Estimates for ideal, clean interfaces

| Formula | Method | Separation work [J/m2] |
|---|---|---|
| film of Pd13Te3(111) [Fd-3m] on InTe(111) [Fm-3m] | estimated r2SCAN+rVV10 | 2.5 |
| film of Si(100) [Fd-3m] on AlAs(100) [F-43m] | estimated r2SCAN+rVV10 | 1.8 |